Machine-learning estimates, not calculations

B1 TbTe(100) on a cubic TaC(100) substrate by estimated r²SCAN+rVV10 → work of separation W_sep 1.21 J m-2
FeSi-type PdGa(100) on an orthorhombic Pd3B(110) substrate by estimated r²SCAN+rVV10 → work of separation W_sep 2.99 J m-2
Li2O(110) (antifluorite type) with a Bi(0001) overlayer by estimated r²SCAN+rVV10 (remark: this method failed a lab check: a work of adhesion's change between two substrates) → work of separation W_sep 0.3 J m-2
P-3m1 Hf2N2S(0001) on R-3 In6WO12(12-3-1) by estimated r²SCAN+rVV10 → work of separation W_sep 2.48 J m-2